Estimates from a network trained on simulations for possibly hypothetical materials

formula; space group; system; method; remark; result
AlN; P63mc; Mg on Al's site, in the growth that favours it most; ML-r2SCAN with HSE06 band edges; further charges may be stable; defect formation enthalpy with the Fermi energy at midgap 0.47 eV
a-Al-Y-O-N (cation ratio Al:Y = 95:5, N/(N+O) = 0.42); -; -; ML-r2SCAN+rVV10; a learned potential made the glass; ΔEf -2.41 eV/atom
orthorhombic Ti3MoAl; Cmcm; -; ML-DFT (r2SCAN); -; incompressibility 140 GPa
MgCdBi; Imma; -; ML-hybrid DFT (HSE06); -; estimated bandgap 0.00 eV
AlP/Al0.875Ga0.125As0.75P0.25 (substrate: GaP(001)); -; -; ML-HSE06 with spin–orbit coupling; this method failed a lab check; ΔEv (AlP relative to Al0.875Ga0.125As0.75P0.25) -0.66 eV
tetragonal ZrPd2; I4/mmm; neutral V_Zr defect, Zr-rich; ML-DFT (r2SCAN); -; ΔEf 3.49 eV
LaPb3(100) (Pm-3m)/CdS(10-10) (P63mc); -; -; ML-r2SCAN+rVV10 with HSE06 band edges; this method failed a lab check; n-type barrier height 0.02 eV
a-Ga–As–Te (10 at.% Ga, 38 at.% As and 52 at.% Te); -; -; ML-r2SCAN+D3; a learned potential made the glass; estimated Eg excluding tail states 1.04 eV
CoPt(101) (P4/mmm)/SrCaSn(001) (Pnma); -; -; ML-r2SCAN+rVV10 with HSE06 band edges; this method failed a lab check; n-type barrier height 0.45 eV
Mn3CrO6; R-3; at 300 K; ML-r2SCAN+U; -; isotope-pure lattice thermal conductivity (LTC) 7.3 W/m-K
tetragonal TlReO4; I41/amd; -; ML-hybrid DFT (HSE06); -; estimated bandgap 4.39 eV
SiGe/Ta0.7Ca0.3O2.05 interface; -; -; ML-r2SCAN with hybrid band edges; "a learned potential made the glass; this method failed a lab check"; conduction band offset (Ta0.7Ca0.3O2.05 relative to SiGe) 1.43 eV